pyrochlore Sc2Ge2O7
functional: ML-r2SCAN shifted to the HSE06 gap
Abbe no.: 44.2

Pt2Mg in I4/mmm
functional: ML-r²SCAN
quasi-static Q_LSPR (−ε_1/ε_2) at 633 nm: 0.49

RbNbIn2O6 in Pmn2_1
functional: ML-r²SCAN
highest longitudinal-optic (LO) polar mode frequency: 810 cm-1

Lu2MoO6 in P2/c, at 300 K
functional: ML-r²SCAN
median v_g of heat-carrying phonons: 2.69 km/s

Cu2SnSiO6 in C2/c
functional: ML-r2SCAN+U
highest magnetic moment on any atom: 0.72 Bohr magnetons

Sc2TaY2 in P4/nmm
functional: ML-r²SCAN
net magnetization: 0.002 μB per atom

Ba2CoSn2 in C2/m
functional: ML-r²SCAN
unscreened Drude plasma frequency ħω_p: 1.48 eV

BaCo2Ti3 in Cmcm
functional: ML-r²SCAN
ρλ: 25.6 ×10⁻¹⁶ Ω m²

Ga2CS in Pna2_1
functional: ML-HSE06
predicted E_g^dir: 2.91 eV

CsZn4(RhO3)(PO4)2 in P2_1/m
functional: ML-r²SCAN
spacing of the two lowest CBs: 0.12 eV

Cd8Fe2Ru2O13 in C2/m
functional: ML-r2SCAN+U
ratio of bulk to shear moduli (K/G): 3.04

BaY2Sb6 in P6/mmm
functional: ML-r²SCAN
elastic tensor component C44: 15.6 GPa